LiCu₂US₄ (P2/m) / ML-r2SCAN meta-GGA / splitting between the top valence band and the next same-spin band 0.102 eV
KMnPuO₆ (P312) / ML-r2SCAN meta-GGA / splitting between the top valence band and the next same-spin band 0.133 eV
Na₂Cr₂Re₂S₈O₉ (Pnma) / ML-r2SCAN+U / splitting between the top valence band and the next same-spin band 0.000 eV
Cr6Fe2NiO12 (P1) / ML-r2SCAN+U / splitting between the top valence band and the next same-spin band 0.255 eV
Ba₂CuCrO₆ (I4/mmm) / ML-r2SCAN meta-GGA / splitting between the top valence band and the next same-spin band 0.100 eV
BaNi₃O₄ (Ama2) / ML-r2SCAN+U / splitting between the top valence band and the next same-spin band 0.069 eV
CoFeGeO₄ (P4₁22) / ML-r2SCAN+U / splitting between the top valence band and the next same-spin band 0.002 eV
Li₂CoF₅ (C2/c) / ML-r2SCAN+U / splitting between the top valence band and the next same-spin band 0.007 eV
MnSnF₆ (R3̄) / ML-r2SCAN+U / splitting between the top valence band and the next same-spin band 0.033 eV
ZnNiGe2S6 (P21/c) / ML-r2SCAN+U / splitting between the top valence band and the next same-spin band 0.005 eV
Cs₂FeMnS₄ (Fddd) / ML-r2SCAN+rVV10 / splitting between the top valence band and the next same-spin band 0.018 eV
Ba₂V₃HP₆O₂₂ (P1̄) / ML-r2SCAN+U / splitting between the top valence band and the next same-spin band 0.017 eV
CsRb₂Mn(PO₄)₂ (C2/m) / ML-r2SCAN+U / splitting between the top valence band and the next same-spin band 0.189 eV
C26H22CrN12 (P-1) / ML-r2SCAN+rVV10 / splitting between the top valence band and the next same-spin band 0.377 eV
Sr5Cr3O12Br (P63) / ML-r2SCAN+U / splitting between the top valence band and the next same-spin band 0.000 eV
Mg2ScCr3S8 (R-3m) / ML-r2SCAN meta-GGA / splitting between the top valence band and the next same-spin band 0.003 eV